formula & symmetry & case & theory & E_vac − E_VBM [eV] \\
\hline
ScCr2SbO6 & Pc & (010) surface & ML-r2SCAN meta-GGA & 5.1 \\